Neural-network predictions for real and hypothetical materials (not first-principles results).

Calculations on cubic Li2ZrCl6 (lithium zirconium chloride) [I-43m] with ML-HSE06 yield an estimated bandgap of 4.78 eV.
Calculations on orthorhombic Hf3Zr2Rh6Au4 [Cmc2_1] with ML-PBEsol yield a rigidity modulus of 65 GPa.
Calculations on orthorhombic K7Nb(SO4)6 [Ima2] (at 300 K) with ML-r²SCAN yield a κL (isotopically pure) of 0.57 W m-1 K-1.
With ML-r²SCAN, we obtain for the tetragonal SmGa2S4 (110) surface [P4/nnc] (from the bulk band edges) (remark: 4f levels left out) a VBM depth below vacuum of 4.75 eV.
Calculations on the monoclinic Ta2Be2Cr5Si3C5 (10-1) surface [C2/c] with ML-r²SCAN yield an E_surf of 1.87 J m⁻².
With ML-r²SCAN, we obtain for ScSb on β-Ga2O3(100) an interface energy E_int of -3.21 J m⁻².
Calculations on Ba5(PO4)3Br [P63/m] (at 300 K) with ML-r²SCAN yield a κL (isotopically pure) of 1.11 W m-1 K-1.
With ML-r²SCAN+rVV10, we obtain for Cs2BeTiTe4 [C2/c] a direction-averaged phonon thermal conductivity of the isotopically pure crystal at 300 K from the Boltzmann transport equation with r2SCAN of 0.42 W m-1 K-1.
With ML-r²SCAN, quasi-harmonic to first order, we obtain for tetragonal Hf2Ir5B2Al [P4/m] an average linear CTE at 300 K (r2SCAN) of 7.0 ×10⁻⁶ K⁻¹.
Calculations on rhombohedral CuGaO2 (copper gallium oxide) [R-3m] with ML-r²SCAN yield a high-frequency dielectric constant ε∞ (r2SCAN) of 5.45.
With ML-r²SCAN+rVV10, we obtain for monoclinic K14In4O13 [P2_1/c] a rigidity modulus of 17.3 GPa.
Calculations on Al6ON5Cl [Cc] with ML-r²SCAN+rVV10 yield a K0 of 109 GPa.
With an ML model of a learned potential, we obtain for SiO2-SrO-Sc2O3 glass (45.7 mol% SrO and 6.4 mol% Sc2O3, balance SiO2) a density (d) of 3.55 g cm⁻³.
Calculations on the orthorhombic GaInP2 (011) surface [Pmc2_1] with ML-r²SCAN yield an E_surf of 0.72 J m⁻².
With ML-r²SCAN+rVV10 with HSE06 band edges, we obtain for PbWO4(101) (scheelite structure) covered by Al(001) a Schottky barrier Φn of 1.41 eV.
Calculations on monoclinic CsErP4O12 [P2_1/c] (at 300 K) with ML-r²SCAN yield a κL (isotopically pure) of 1.25 W m-1 K-1.
Calculations on tetragonal Li2CaGeTe4 [I-42m] with ML-HSE06 yield an E_f of -0.90 eV atom⁻¹.
With ML-r²SCAN+rVV10, we obtain for Sn17H14FeO3 [P-1] a CBM effective mass of 0.82 m_e.
With ML-r²SCAN+rVV10, we obtain for trigonal Bi6Te2SeS2Cl6O [P3m1] (at 300 K) a κL (isotopically pure) of 1.26 W m-1 K-1.
With ML-r²SCAN, we obtain for YBiF6 [P2/m] (at 300 K) a κL (isotopically pure) of 1.84 W m-1 K-1.
Calculations on P4/nmm PrOBr(001) on top of P-3m1 MgI2(0001) with ML-r²SCAN+rVV10 with HSE06 band edges (remark: 4f levels left out) yield a VBO (PrOBr relative to MgI2) of -0.95 eV.
Calculations on tetragonal Ga2TeS2 [I4_1md] with ML-r²SCAN and r²SCAN+rVV10 yield a high-frequency relative permittivity of 5.93.
With ML-r²SCAN+rVV10, we obtain for monoclinic Cd3O2Te [P2_1/c] an estimated bandgap of 0.04 eV.
With ML-r²SCAN, we obtain for the (111) surface of CaZn [Pm-3m] an E_surf of 0.80 J m⁻².